Surrogate-model predictions

When bct Pa (110) on a fcc Cu (111) substrate is calculated with surrogate r²SCAN+rVV10, the work of separation is 3.59 J/m².
We ran surrogate r²SCAN+rVV10 on orthorhombic HfSi (210) on an α-Al (111) substrate and found that its work of separation is 2.17 J/m².
When rutile CoF2 (100) on a monoclinic HgCdO2 (100) substrate is calculated with surrogate r²SCAN+rVV10, the work of separation is 0.83 J/m².
When Immm V3B4(110) on Cmme Pb2OClF(111) is calculated with surrogate r²SCAN+rVV10 (remark: this method failed a lab check: work of separation), the work of separation is 1.67 J/m².